# Approximate values from a learned model for materials that may not exist

1. HgH4TeO6 (space group Pna21): ML-r2SCAN meta-GGA (remark: without LO-TO splitting) maximum zone-center phonon frequency (no LO-TO splitting) 3354 cm-1
2. Ir4YSi4 (space group P42/n), (100) face: an ML model of the study of adsorption in HSE06+D4 (starting from r²SCAN's structures) hydrogen adsorption energy E_ads at the HSE06-D4 level -0.55 eV
3. Si0.68Y0.2Ta0.12O1.215N0.496 glass: ML-r2SCAN meta-GGA (remark: a learned potential made the glass) formation energy -2.48 eV/atom
4. YSiBSe4S (space group Cm): ML-r2SCAN meta-GGA estimated electronic band gap 1.91 eV